Surrogate-model predictions

body-centered cubic Nb(111)/tetragonal SnO₂(100) / ML-r2SCAN+rVV10 (remark: this method failed a lab check: work of separation) / ideal work of separation 4.23 J m-2
L21 Co₂MnGe(111)/SiO₂(001) (I-42d) / ML-r2SCAN+rVV10 (remark: this method failed a lab check: work of separation) / ideal work of separation 2.15 J m-2
CuPd(110) on top of Ta₂C(0001) (anti-CdI2 structure) / ML-r2SCAN+rVV10 (remark: this method has passed no lab check, and failed one on pairs that react) / ideal work of separation 4.95 J m-2
NiAl(110) on TiO2(101) (anatase structure) / ML-r2SCAN+rVV10 (remark: this method failed a lab check: a work of adhesion's change between two substrates) / ideal work of separation 0.85 J m-2
tetragonal Zr₃Ge(100)/face-centered cubic Pt(100) / ML-r2SCAN+rVV10 / ideal work of separation 5.62 J m-2
I4/mcm Pt3Ge(101) on P4/mmm FeNi(101) / ML-r2SCAN+rVV10 / ideal work of separation 3.8 J m-2
Fm-3m Co2MnSi(110) on Fm-3m TbTe(100) / ML-r2SCAN+rVV10 / ideal work of separation 1.88 J m-2
hexagonal Nb₃S₄(10-10)/hexagonal CaP(10-10) / ML-r2SCAN+rVV10 (remark: this method failed a lab check: work of separation) / ideal work of separation 1.58 J m-2
body-centered cubic Li(110)/chalcopyrite CuBS₂(110) / ML-r2SCAN+rVV10 (remark: this method failed a lab check: work of separation) / ideal work of separation 1.36 J m-2
P-31m Ta2N(10-10) on Pm-3m Ba3SnO(110) / ML-r2SCAN+rVV10 / ideal work of separation 1.6 J m-2
hexagonal TaSi₂(0001)/orthorhombic BiNbO₄(010) / ML-r2SCAN+rVV10 (remark: this method failed a lab check: work of separation) / ideal work of separation 1.08 J m-2
face-centered cubic Ni(100)/oP₁₀-CrB₄(100) / ML-r2SCAN+rVV10 / ideal work of separation 5.08 J m-2
orthorhombic CsS(010)/cuprite Cu₂O(111) / ML-r2SCAN+rVV10 / ideal work of separation 0.85 J m-2
P213 RhSi(100) on Ia-3 AgSbF6(110) / ML-r2SCAN+rVV10 (remark: this method failed a lab check: work of separation) / ideal work of separation 0.73 J m-2
orthorhombic Nb₂C(100)/orthorhombic GeF₂(100) / ML-r2SCAN+rVV10 (remark: this method failed a lab check: work of separation) / ideal work of separation 3 J m-2
V(110) on top of VC(001) (rock salt structure) / ML-r2SCAN+rVV10 (remark: this method has passed no lab check, and failed one on pairs that react) / ideal work of separation 4.83 J m-2
tetragonal NbRu(101)/NaCl-type LaBi(100) / ML-r2SCAN+rVV10 / ideal work of separation 2.23 J m-2
Pm-3m TbZn(110) on Im-3m W(110) / ML-r2SCAN+rVV10 / ideal work of separation 3.61 J m-2
orthorhombic AuSn₄(001)/trigonal Sb₂Te(0001) / ML-r2SCAN+rVV10 / ideal work of separation 0.5 J m-2
face-centered cubic Ni(110)/C54 RuAl₂(111) / ML-r2SCAN+rVV10 (remark: this method failed a lab check: work of separation) / ideal work of separation 3.76 J m-2
P6/mmm AlB2(0001) on I-42d CuGaS2(101) / ML-r2SCAN+rVV10 (remark: this method failed a lab check: work of separation) / ideal work of separation 1.26 J m-2
I-4 Cu2ZnGeTe4(001) on F-43m ZrCoBi(100) / ML-r2SCAN+rVV10 / ideal work of separation 2.04 J m-2
α-Al(100)/L12-ordered CuAu₃(100) / ML-r2SCAN+rVV10 / ideal work of separation 3.46 J m-2
C2/c Ta6S(001) on P63/mmc BN(0001) / ML-r2SCAN+rVV10 (remark: this method failed a lab check: work of separation) / ideal work of separation 0.62 J m-2